Estimated by a model fitted to DFT

P63/mmc Hf3Al3C5(0001) on Cmcm V2B3(010)
functional: ML-predicted r2SCAN+rVV10
work of separation: 3.65 J/m²

TaO₂(100) [P4₂/mnm] on a GaPO₄(101̄0) [P3₁21] substrate
functional: ML-predicted r2SCAN+rVV10
remark: this method failed a lab check: work of separation
work of separation: 1.37 J/m²

NiTe₂(0001) [P3̄m1] on a Ru₅Si₃(100) [Pbam] substrate
functional: ML-predicted r2SCAN+rVV10
work of separation: 2.43 J/m²

Hf(0001) [P6₃/mmc] on a SrHfO₃(101) [Pnma] substrate
functional: ML-predicted r2SCAN+rVV10
remark: this method failed a lab check: work of separation
work of separation: 1.93 J/m²

Ni₃B(001) [Pnma] on a Nb(100) [Im3̄m] substrate
functional: ML-predicted r2SCAN+rVV10
work of separation: 5.33 J/m²

Fm-3m ScN(100) on Fd-3m C(111)
functional: ML-predicted r2SCAN+rVV10
work of separation: 2.32 J/m²

Pt(100) [Fm3̄m] on a TaRuSb(110) [F4̄3m] substrate
functional: ML-predicted r2SCAN+rVV10
remark: this method failed a lab check: work of separation
work of separation: 4.43 J/m²

Ni(111) [Fm3̄m] on a Nb₄AlC₃(0001) [P6₃/mmc] substrate
functional: ML-predicted r2SCAN+rVV10
work of separation: 5.09 J/m²

Sc₅Ge₃(0001) [P6₃/mcm] on a ZrRu(111) [Pm3̄m] substrate
functional: ML-predicted r2SCAN+rVV10
work of separation: 4.27 J/m²

Pm-3m YB6(111) on P63/mmc Cd(0001)
functional: ML-predicted r2SCAN+rVV10
work of separation: 0.93 J/m²

MoB₂(101̄4) [R3̄m] on a ZrMo₂(100) [Fd3̄m] substrate
functional: ML-predicted r2SCAN+rVV10
work of separation: 3.99 J/m²

SrNbO₃(010) [Pnma] on an InGaN₂(100) [Pmc2₁] [wurtzite (11-20)] substrate
functional: ML-predicted r2SCAN+rVV10
remark: this method failed a lab check: work of separation
work of separation: 2.66 J/m²

V₃S(110) [I4̄2m] on a ScAl₃(110) [Pm3̄m] substrate
functional: ML-predicted r2SCAN+rVV10
work of separation: 2.4 J/m²

RbTbS₂(101̄4) [R3̄m] on a Te(101̄0) [P3₁21] substrate
functional: ML-predicted r2SCAN+rVV10
work of separation: 0.34 J/m²

R-3c TeO3(0001) on R-3c IrF3(0001)
functional: ML-predicted r2SCAN+rVV10
work of separation: 3.06 J/m²

CrB(111) [Cmcm] on a NiSi₂(110) [Fm3̄m] substrate
functional: ML-predicted r2SCAN+rVV10
work of separation: 3.07 J/m²

HfH₂(101) [I4/mmm] on a TlInTe₂(211) [I4/mcm] substrate
functional: ML-predicted r2SCAN+rVV10
remark: this method failed a lab check: work of separation
work of separation: 0.99 J/m²

CsPbF₃(110) [Pm3̄m] on a BeS(110) [F4̄3m] substrate
functional: ML-predicted r2SCAN+rVV10
work of separation: 0.9 J/m²

P4/mbm Nb3B2(111) on P42/mnm Ti2N(210)
functional: ML-predicted r2SCAN+rVV10
work of separation: 4.7 J/m²

YCu₅(112̄1) [P6/mmm] on a W(110) [Im3̄m] substrate
functional: ML-predicted r2SCAN+rVV10
work of separation: 3.81 J/m²

LaH₂(111) [Fm3̄m] on a NbAu₂(112̄0) [P6/mmm] substrate
functional: ML-predicted r2SCAN+rVV10
work of separation: 2.47 J/m²

NdHg(100) [Pm3̄m] on an IrSi(011) [Pnma] substrate
functional: ML-predicted r2SCAN+rVV10
work of separation: 3.25 J/m²

Pm-3m LuPd(111) on Im-3m Cr(111)
functional: ML-predicted r2SCAN+rVV10
work of separation: 2.98 J/m²

Nb₂GaC(0001) [P6₃/mmc] on a MgCN₂(011̄2) [R3̄m] substrate
functional: ML-predicted r2SCAN+rVV10
remark: this method failed a lab check: work of separation
work of separation: 1.58 J/m²

Al(100) [Fm3̄m] on an YGe₃(001) [Cmcm] substrate
functional: ML-predicted r2SCAN+rVV10
work of separation: 1.75 J/m²

I4/mmm Pt2Si(101) on Pnma SrIn2O4(001)
functional: ML-predicted r2SCAN+rVV10
remark: this method failed a lab check: work of separation
work of separation: 1.5 J/m²

TbHg(100) [Pm3̄m] on a Cu₃Ge(001) [Pmmn] substrate
functional: ML-predicted r2SCAN+rVV10
work of separation: 2.71 J/m²

Pm-3m Sr3BiN(110) on Fm-3m CdF2(110)
functional: ML-predicted r2SCAN+rVV10
work of separation: 1.73 J/m²

Fe(110) on Sn-ended SrSnO3(010) (orthorhombic perovskite structure)
functional: ML-predicted r2SCAN+rVV10
remark: this method failed a lab check: a work of adhesion's change between two substrates
work of separation: 2.54 J/m²

Co₂Si(100) [Pnma] on a Pb₃O₄(100) [Pbam] substrate
functional: ML-predicted r2SCAN+rVV10
remark: this method failed a lab check: work of separation
work of separation: 2.11 J/m²

Pt₃Te₄(0001) [R3̄m] on a TiS₃(001) [P2₁/m] substrate
functional: ML-predicted r2SCAN+rVV10
remark: this method failed a lab check: work of separation
work of separation: 0.36 J/m²

Cr₅B₃(001) [I4/mcm] on a MnIr(112) [P4/mmm] substrate
functional: ML-predicted r2SCAN+rVV10
work of separation: 5.35 J/m²